According to ML-r2SCAN+rVV10, the Ir(100)/1L-α-In2Se3 (tetrahedral In down) contact has a unrelaxed work of separation of 2.9 J/m². At the ML-r2SCAN+rVV10 level, Ca2MgCu2Hg4S8 in Pm shows an electron effective mass of 0.21 m_e.